The following values are all machine-learning estimates of the named functional's results, rather than calculations or measurements. Some random noise has been added.

The relaxed work of adhesion obtained with estimated r2SCAN for Pb(111) bonded to CrB-type NbB(010) with a sheet density of 4.8e14 H atoms per cm² in between (remark: not checked against measurements) is 1.7 J/m².
The estimated r2SCAN+rVV10 result for the separation energy per unit area (after relaxation, impurity kept on the side that minimizes the energy) of β-YF3-type YF3(111) coated with Ir(111), with 7.6 Si atoms per square nanometre at the boundary (remark: this method failed a lab check: a work of adhesion's change between two substrates) is about 0.71 J/m².
Estimated r2SCAN | the Ti(0001)/WC-ended W2C(110) (ζ-Fe2N structure) boundary decorated with S at a coverage of 2/3 ML (remark: not checked against measurements) | relaxed film-substrate work of separation | 2.8 J/m²
If estimated r2SCAN is used for Al3Sc(111)/TiSi(001) (FeB structure) with N at a coverage of 0.70 ML between film and substrate (remark: not checked against measurements), the resulting work of separation is 1.4 J/m².
The value we adopt for the estimated r2SCAN+rVV10 relaxed adhesion energy (work per area to split the interface, minimized over which surface keeps the impurity) of CoSi2(110) (fluorite structure) covered first with Cr at a dose of 9.2e14 cm^-2 and then with Bi(0001) (remark: this method has passed no lab check, and failed one on pairs that react) is 1.46 J/m².
We report the estimated r2SCAN relaxed separation energy per unit area for the Nb(110)/Ta-ended Ta2B(001) (CuAl2 structure) stack with a sheet density of 9.0e14 B atoms per cm² between the layers (remark: not checked against measurements) as about 5.14 J/m².
Within the estimated r2SCAN approximation, the relaxed work of separation for the Au(111)-on-Si-ended X1 oxyorthosilicate-type La2SiO5(010) interface carrying an amount of N equivalent to 0.41 ML (remark: not checked against measurements) takes the value about 0.09 J/m².
Property: relaxed separation work; system: the Pd(111)-on-BaO(001) (rock salt structure) interface carrying S impurities at 7.0e14 cm⁻² (remark: this method failed a lab check: a work of adhesion's change between two substrates); estimated r2SCAN+rVV10 value: 1.05 J/m².
Next is the Ag(111)/Mo5Si3(101) (W5Si3 structure) interface after the addition of a sheet density of 9.6e14 H atoms per cm² (remark: not checked against measurements), where estimated r2SCAN puts the relaxed work of separation at 1.25 J/m².
For rock salt-type NaF(001) covered first with an amount of Al equivalent to 1 ML and then with Au(001) (remark: this method failed a lab check: a work of adhesion's change between two substrates), the work of separation at the estimated r2SCAN+rVV10 level of theory is 0.59 J/m².
Note on Co(0001)/rock salt-type LiF(001) with 7.9e14 Cr atoms per square centimetre between film and substrate (remark: not checked against measurements): relaxed interfacial work of separation with estimated r2SCAN is about 1.0 J/m2.
